Neural-network predictions for materials that may not exist (not simulated directly)

With ML-r2SCAN+rVV10, we obtain for the (101) surface of tetragonal CaY2GaN in P4/mmm a surface formation energy of 1.45 J m-2.

With ML-r²SCAN, we obtain for the (21-30) surface of trigonal BeZrSe in P-3m1 a vacuum work function of 4.12 eV.

Calculations on tetragonal MgZr2Nb in P4/mmm with ML-r²SCAN yield an estimated Eg of 0.00 eV.

Calculations on orthorhombic ordered Rb0.5Li0.5Fe2F6 in Cmc21 with ML-r2SCAN+U yield a formation energy per atom of -2.74 eV atom⁻¹.

Calculations on orthorhombic MnP2O6 in Fdd2 with ML-r2SCAN and r2SCAN+rVV10 yield a high-frequency dielectric constant ε∞ of 2.60.

With ML-r2SCAN+rVV10, we obtain for monoclinic SrCa5Sb6 in P2/m an estimated Eg of 0.00 eV.

Calculations on monoclinic Pa2GeO6 in P21/m with ML-PBE0 yield an estimated Eg of 3.99 eV.

With ML-r2SCAN with HSE06 band edges, we obtain for MgLa deposited on AlGaN2(000-1) (remark: this method failed a lab check) an n-type Schottky barrier height of 1.72 eV.

Calculations on the Sr0.5Ca0.5Zr0.5Ti0.5O3–LaScO3 heterointerface grown on CaHf0.75Ti0.25O3(001) with an ML model of a dielectric-dependent hybrid + spin-orbit coupling (remark: this method failed a lab check) yield a valence-band offset (first layer minus the second layer) of -0.31 eV.

With ML-r2SCAN0, we obtain for MgO2 in P-6m2 a formation energy per atom of -1.70 eV atom⁻¹.

With ML-r2SCAN+U, with HSE06's ε∞, we obtain for trigonal Mg2CoF6 in P-31m a static dielectric constant of 5.52.

Calculations on the Mg(0001)–YVO4(110) interface with ML-r2SCAN+rVV10 with HSE06 band edges yield an n-type Schottky barrier height of 0.24 eV.

With ML-r²SCAN, we obtain for tetragonal KBe2GaTe4 in I-4 a r2SCAN high-frequency relative permittivity of 6.96.

Calculations on the ScAl3(100)/hexagonal BN(0001) contact with ML-r2SCAN+rVV10 with HSE06 band edges (remark: this method failed a lab check) yield an n-type Schottky barrier height of 2.18 eV.

With ML-r²SCAN, we obtain for amorphous W89Ni11 oxynitride with 47% N (remark: a learned potential made the glass) a low-frequency dielectric constant of 17.6.

Calculations on Sr2LuMn2FeO9 in P-3c1 with ML-r2SCAN+U+rVV10 (remark: without LO-TO splitting) yield an ω_max(Γ) of 735 1/cm.